Learned estimates of DFT results for possibly hypothetical materials (not first-principles results)

formula & space group & theory & ε2 at 2 eV excluding the intraband (Drude) term \\
\hline
tetragonal Ba2Ag3Zn5 & P-4m2, No. 115 & ML-r²SCAN & 14.2 \\
tetragonal Ta4W5In & P4/mmm, No. 123 & ML-r²SCAN & 23.7 \\
hexagonal ZrCr6Si6 & P6/mmm, No. 191 & ML-r²SCAN & 18.9 \\
LaPdCu & Imma & ML-r²SCAN & 16.7 \\